# A fitted model's guesses for known or invented materials (not calculations)

## PtP2O6 (Pmna, no. 53)
ML-r2SCAN results
low-frequency dielectric constant: 4.65